Surrogate-model predictions

P42/mnm CoGa3(001) on Pa-3 PdAs2(100); ML-estimated r²SCAN+rVV10; work of separation 2.4 J/m²
P6/mmm AlB2(10-11) on P6/mmm YGa2(10-11); ML-estimated r²SCAN+rVV10; work of separation 1.83 J/m²
cubic Ir(100)/cubic ZnFe2O4(100); ML-estimated r²SCAN+rVV10 (remark: this method failed a lab check: work of separation); work of separation 2.7 J/m²
orthorhombic Pt3Ge2(100)/cubic LiI(110); ML-estimated r²SCAN+rVV10 (remark: this method failed a lab check: work of separation); work of separation 0.92 J/m²
cubic Mo(110)/orthorhombic BaBr2(001); ML-estimated r²SCAN+rVV10 (remark: this method failed a lab check: work of separation); work of separation 0.77 J/m²
P6/mmm TaB2(0001) on Fm-3m NaCl(100); ML-estimated r²SCAN+rVV10 (remark: this method failed a lab check: work of separation); work of separation 0.37 J/m²
cubic SrPd2(111)/cubic SrCl2(111); ML-estimated r²SCAN+rVV10 (remark: this method failed a lab check: work of separation); work of separation 0.51 J/m²
W(110) (Pm-3n)/orthorhombic Si2CN4(100); ML-estimated r²SCAN+rVV10 (remark: this method failed a lab check: work of separation); work of separation 2.54 J/m²
cubic TiC(100)/hexagonal Pm(0001); ML-estimated r²SCAN+rVV10; work of separation 2.62 J/m²
P-6m2 MoP(10-10) on P21 HfZrO4(001) [ferroelectric hafnia (100)]; ML-estimated r²SCAN+rVV10 (remark: this method failed a lab check: work of separation); work of separation 0.91 J/m²
tetragonal ZrH2(101)/rhombohedral InF3(01-12); ML-estimated r²SCAN+rVV10 (remark: this method failed a lab check: work of separation); work of separation 1.69 J/m²
monoclinic CoGe(001)/orthorhombic CrB4(100); ML-estimated r²SCAN+rVV10; work of separation 4.78 J/m²
P4/mbm Mo3B2(110) on I4/mcm Ta2Ni(110); ML-estimated r²SCAN+rVV10; work of separation 6.03 J/m²
trigonal PtSe2(0001)/hexagonal ZnO(0001)A; ML-estimated r²SCAN+rVV10 (remark: this method failed a lab check: work of separation); work of separation 0.67 J/m²
I4/mcm Ta2Si(101) on Ibam Ti6Ge5(011); ML-estimated r²SCAN+rVV10; work of separation 3.88 J/m²
Zn(0001)–NbO(110) interface; ML-estimated r²SCAN+rVV10 (remark: this method has passed no lab check, and failed one on pairs that react); work of separation 2.25 J/m²
cubic LaNi2(110)/hexagonal MnBi(10-10); ML-estimated r²SCAN+rVV10; work of separation 1.96 J/m²
P21/m HfS3(001) on F-43m AlSb(110); ML-estimated r²SCAN+rVV10; work of separation 0.37 J/m²
R32 Ni3S2(10-11) on Pm-3m CsBr(110); ML-estimated r²SCAN+rVV10 (remark: this method failed a lab check: work of separation); work of separation 0.36 J/m²
hexagonal HfB2(10-11)/rhombohedral Bi(01-12); ML-estimated r²SCAN+rVV10; work of separation 1.76 J/m²
orthorhombic Hf3AlN(001)/rhombohedral CaSnF6(01-12); ML-estimated r²SCAN+rVV10 (remark: this method failed a lab check: work of separation); work of separation 3.45 J/m²
Pnma GeSe(001) on R-3m KLaO2(10-14); ML-estimated r²SCAN+rVV10; work of separation 0.65 J/m²
monoclinic Al2O3(100)/tetragonal BaHfN2(001); ML-estimated r²SCAN+rVV10; work of separation 0.69 J/m²
tetragonal WSi2(001)/tetragonal W2B(101); ML-estimated r²SCAN+rVV10; work of separation 4.7 J/m²
cubic Pd(100)/tetragonal Ta3B2(111); ML-estimated r²SCAN+rVV10; work of separation 5.08 J/m²
P212121 BeO2H2(001) on P-3m1 Tm2O2S(0001); ML-estimated r²SCAN+rVV10; work of separation 0.9 J/m²
trigonal CaMg2Sb2(0001)/trigonal SrMg2Sb2(0001); ML-estimated r²SCAN+rVV10; work of separation 1.33 J/m²
P6/mmm YCu5(11-21) on P4/mmm FePt(001); ML-estimated r²SCAN+rVV10; work of separation 3.59 J/m²
cubic Ir(111)/orthorhombic Ta3N5(110); ML-estimated r²SCAN+rVV10 (remark: this method failed a lab check: work of separation); work of separation 2.2 J/m²
hexagonal NbSi2(10-10)/orthorhombic Ag2GeO3(011); ML-estimated r²SCAN+rVV10 (remark: this method failed a lab check: work of separation); work of separation 2.84 J/m²
P6222 NbGe2(10-11) on Cmc21 Si2N2O(110); ML-estimated r²SCAN+rVV10 (remark: this method failed a lab check: work of separation); work of separation 1.62 J/m²
rhombohedral RbDyS2(0001)/rhombohedral NaYS2(0001); ML-estimated r²SCAN+rVV10; work of separation 1.2 J/m²